# A fitted model's guesses (not simulated directly)

## tetragonal Ga$_2$N$_4$SiSr(102) in I$\bar{4}$2m, tetragonal, from the bulk band edges
ML-DFT-r2SCAN results
E$_{vac}$ − E$_{VBM}$: 4.6 eV

## 1:2 ordered perovskite Ba$_3$MgO$_9$Ta$_2$(01$\bar{1}$1), from the bulk band edges
ML-DFT-r2SCAN results
E$_{vac}$ − E$_{VBM}$: 5.1 eV

## orthorhombic AlS$_3$Y(120) in Ama2, orthorhombic, from the bulk band edges
ML-DFT-HSE06 results
E$_{vac}$ − E$_{VBM}$: 7.0 eV

## Rb6Ca4Ti3Sn2I24 in Fm-3m, (311) surface, from the bulk band edges
ML-DFT-HSE06 results
E$_{vac}$ − E$_{VBM}$: 5.3 eV

## rhombohedral AgF$_6$InK$_2$(0001) in R$\bar{3}$, rhombohedral, from the bulk band edges
ML-DFT-r2SCAN results
E$_{vac}$ − E$_{VBM}$: 5.2 eV

## Ca8H2As4O in I4/mmm, (102) surface, from the bulk band edges
ML-DFT-HSE06 results
E$_{vac}$ − E$_{VBM}$: 3.2 eV

## orthorhombic At$_{10}$H$_{12}$P$_{10}$S$_8$(100) in Amm2, orthorhombic, from the bulk band edges
ML-r2SCAN+rVV10 results
E$_{vac}$ − E$_{VBM}$: 5.3 eV

## monoclinic AsFO$_3$Sr(10$\bar{1}$) in P2$_1$/c, monoclinic, from the bulk band edges
ML-DFT-HSE06 results
E$_{vac}$ − E$_{VBM}$: 8.6 eV

## tetragonal Ba$_2$CdO$_6$Te(210) in I4/m, tetragonal, from the bulk band edges
ML-DFT-r2SCAN results
E$_{vac}$ − E$_{VBM}$: 5.5 eV

## rhombohedral Ca$_3$GdInSe$_6$(11$\bar{2}$0) in R$\bar{3}$c, rhombohedral, from the bulk band edges
ML-DFT-HSE06 results
E$_{vac}$ − E$_{VBM}$: 5.1 eV

## MnAl3Zn2InS9 (121) surface in I-4, No. 82, from the bulk band edges
ML-DFT-HSE06 results
E$_{vac}$ − E$_{VBM}$: 7.4 eV

## tetragonal AgAlSe$_4$Zn$_2$(001) in I$\bar{4}$2m, tetragonal, from the bulk band edges
ML-DFT-HSE06 results
E$_{vac}$ − E$_{VBM}$: 6.1 eV

## trigonal Mg$_2$Sb$_2$Sr(10$\bar{1}$1) in P$\bar{3}$m1, trigonal, from the bulk band edges
ML-r2SCAN+rVV10 results
E$_{vac}$ − E$_{VBM}$: 3.9 eV

## orthorhombic MgO$_2$(100) in Pna2$_1$, orthorhombic, from the bulk band edges
ML-DFT-HSE06 results
E$_{vac}$ − E$_{VBM}$: 6.9 eV

## monoclinic La$_3$NO$_5$Th(001) in P2$_1$/m, monoclinic, from the bulk band edges
ML-DFT-r2SCAN results
E$_{vac}$ − E$_{VBM}$: 4.1 eV

## La15Ga5Te12S18 in Cc, (13-3) surface, from the bulk band edges
ML-DFT-r2SCAN results
E$_{vac}$ − E$_{VBM}$: 5.3 eV

## orthorhombic O$_4$ReTl(010) in Pbcn, orthorhombic, from the bulk band edges
ML-DFT-HSE06 results
E$_{vac}$ − E$_{VBM}$: 7.6 eV

## SnAs2O7 in P212121, (011) surface, from the bulk band edges
ML-DFT-HSE06 results
E$_{vac}$ − E$_{VBM}$: 10.3 eV

## orthorhombic Be$_2$H$_8$Na$_2$Ni(010) in Pbam, orthorhombic, from the bulk band edges
ML-DFT-HSE06 results
E$_{vac}$ − E$_{VBM}$: 5.4 eV

## orthorhombic KVO$_3$·H$_2$O(010) in Pna2$_1$, orthorhombic, from the bulk band edges
ML-DFT-r2SCAN results
E$_{vac}$ − E$_{VBM}$: 6.6 eV

## orthorhombic As$_8$HgSi$_4$Zn$_3$(210) in P222$_1$, orthorhombic, from the bulk band edges
ML-DFT-r2SCAN results
E$_{vac}$ − E$_{VBM}$: 5.1 eV

## hydrohalite (NaCl·2H$_2$O), (010) slab, from the bulk band edges
ML-r2SCAN+rVV10 results
E$_{vac}$ − E$_{VBM}$: 7.1 eV

## tetragonal BeO$_4$Te(100) in I$\bar{4}$, tetragonal, from the bulk band edges
ML-DFT-HSE06 results
E$_{vac}$ − E$_{VBM}$: 10.9 eV

## tetragonal Ba$_2$F$_2$O$_2$Zn(001) in I4/mmm, tetragonal, from the bulk band edges
ML-DFT-HSE06 results
E$_{vac}$ − E$_{VBM}$: 3.1 eV

## cubic O$_{20}$Sb$_{12}$Ti(100) in I23, cubic, from the bulk band edges
ML-DFT-HSE06 results
E$_{vac}$ − E$_{VBM}$: 5.9 eV

## tetragonal KLu(C$_2$O$_4$)$_2$·4H$_2$O(101) in I4$_1$/a, tetragonal, from the bulk band edges
ML-r2SCAN+rVV10 results
E$_{vac}$ − E$_{VBM}$: 6.8 eV

## Lu2RaO4 in C2/m, (311) surface, from the bulk band edges
ML-DFT-HSE06 results
E$_{vac}$ − E$_{VBM}$: 5.4 eV

## monoclinic CsO$_5$PSn(110) in C2/c, monoclinic, from the bulk band edges
ML-DFT-r2SCAN results
E$_{vac}$ − E$_{VBM}$: 6.5 eV

## tetragonal Ce$_2$O$_2$Te(101) in I4/mmm, tetragonal, from the bulk band edges
ML-DFT-r2SCAN results
E$_{vac}$ − E$_{VBM}$: 2.9 eV

## Sr3B2P4 in I41/acd, (110) surface, from the bulk band edges
ML-DFT-HSE06 results
E$_{vac}$ − E$_{VBM}$: 3.9 eV

## rhombohedral Mo$_2$O$_8$SnSr(10$\bar{1}$4) in R$\bar{3}$, rhombohedral, from the bulk band edges
ML-DFT-HSE06 results
E$_{vac}$ − E$_{VBM}$: 7.0 eV

## rhombohedral KPrSe$_2$(0001) in R$\bar{3}$m, rhombohedral, from the bulk band edges
ML-DFT-HSE06 results
remark: 4f levels left out
E$_{vac}$ − E$_{VBM}$: 2.6 eV